| Formula | Space group | System | Functional | Remark | Result |
|---|---|---|---|---|---|
| monoclinic Ba5Sr3CaAgAu(20-1) surface | C2/m | - | ML-DFT-PBEsol | - | specific surface energy 0.34 J m-2 |
| orthorhombic MgAl4SiP6 | I212121 | Si-site vacancy (V_{Si}) | ML-hybrid DFT (HSE06) | further charges may be stable | (1+/0) defect level above the top of the valence band 1.09 eV |
| crystalline Mo3TaC4 gate on a-HfO2, with 7 O/nm² at the interface | - | - | ML-DFT (r2SCAN) | a learned potential made the glass; this method failed a lab check | metal gate effective work function 4.44 eV |
| BiTaO4(110) (Pnna)/KLaS2(0001) (R-3m) stack | - | - | ML-r2SCAN+rVV10 with HSE06 band edges | - | valence band lineup (BiTaO4 measured from KLaS2) -2.14 eV |